Estimated by a model fitted to DFT

β-silicon carbide, Sn incorporated on the C sublattice paired with O incorporated on the C sublattice / estimated HSE06 / binding energy (positive if they attract) (between neutral defects): 1.32 eV
baddeleyite-type hafnium dioxide, Fe interstitial paired with Sn incorporated on the Hf sublattice / ML-estimated HSE06 / binding energy (positive if they attract) (between neutral defects): 0.24 eV